Crystal, Theory, Remark, ΔEv (first layer relative to the second layer) [eV]
In0.1875Al0.125Ga0.6875As/GaAs0.875P0.125 on GaAs(001), ML-HSE06 with spin–orbit coupling, this method failed a lab check, 0.05
In0.25Ga0.75As–In0.4375Al0.5625As0.375P0.625 heterointerface (substrate: In0.0625Ga0.9375As(001)), ML-HSE06 with spin–orbit coupling, this method failed a lab check, 0.63
Zn0.1875Cd0.8125Se–MgS0.625Te0.375 heterointerface (substrate: Hg0.125Mg0.875Se(001)), ML-HSE06 with spin–orbit coupling, this method failed a lab check, 0.02
Al0.1875Ga0.8125N–In0.0625Al0.3125Ga0.625N heterointerface (substrate: GaN(10−10)), ML-HSE06 with spin–orbit coupling, this method failed a lab check, 0.02